- VGaK4Te2O12 [#1]: ML-r2SCAN+U shifted to the HSE06 gap ideal solar cell efficiency η (thickness L = 0.5 μm, direct absorption) 0.1 %
- WCrBa2O6 [#139]: ML-r2SCAN+U shifted to the HSE06 gap ideal solar cell efficiency η (thickness L = 0.5 μm, direct absorption) 6.2 %
- B17H13AuO2Te [#2]: ML-r2SCAN+rVV10 shifted to the HSE06 gap ideal solar cell efficiency η (thickness L = 0.5 μm, direct absorption) 11.3 %
- K2(N3)I [P4/mbm]: ML-r2SCAN+rVV10 shifted to the HSE06 gap ideal solar cell efficiency η (thickness L = 0.5 μm, direct absorption) 0.0 %
- K2PbTiO4 [Pmn21]: ML-r2SCAN shifted to the HSE06 gap + SOC ideal solar cell efficiency η (thickness L = 0.5 μm, direct absorption) 0.0 %
- H17C16N3O5 [#166]: ML-r2SCAN+rVV10 shifted to the HSE06 gap ideal solar cell efficiency η (thickness L = 0.5 μm, direct absorption) 1.1 %
- Rb2TlInI4 [P2/m]: ML-r2SCAN+rVV10 shifted to the HSE06 gap ideal solar cell efficiency η (thickness L = 0.5 μm, direct absorption) 1.1 %
- Er2P2O7 [#36]: ML-r2SCAN+U shifted to the HSE06 gap ideal solar cell efficiency η (thickness L = 0.5 μm, direct absorption) 0.1 %
- Ti3Sn2H2Pb2O13 [P1]: ML-r2SCAN shifted to the HSE06 gap + SOC ideal solar cell efficiency η (thickness L = 0.5 μm, direct absorption) 0.4 %
- W2CoCl10 [#9]: ML-r2SCAN+U shifted to the HSE06 gap ideal solar cell efficiency η (thickness L = 0.5 μm, direct absorption) 25.9 %
- TaTeBr9 [#11]: ML-r2SCAN+rVV10 shifted to the HSE06 gap ideal solar cell efficiency η (thickness L = 0.5 μm, direct absorption) 5.7 %
- Si9H16B9NO [#2]: ML-r2SCAN+rVV10 shifted to the HSE06 gap ideal solar cell efficiency η (thickness L = 0.5 μm, direct absorption) 2.7 %
- AgCoY3F13 [#15]: ML-r2SCAN shifted to the HSE06 gap ideal solar cell efficiency η (thickness L = 0.5 μm, direct absorption) 15.6 %
- Ag2WCrO6 [P21/c]: ML-r2SCAN+U shifted to the HSE06 gap ideal solar cell efficiency η (thickness L = 0.5 μm, direct absorption) 25.1 %
- NaGaP2S6 [Fdd2]: ML-r2SCAN+rVV10 shifted to the HSE06 gap ideal solar cell efficiency η (thickness L = 0.5 μm, direct absorption) 0.8 %
- OsSeO4 [#10]: ML-r2SCAN+U+rVV10 shifted to the HSE06 gap ideal solar cell efficiency η (thickness L = 0.5 μm, direct absorption) 22.4 %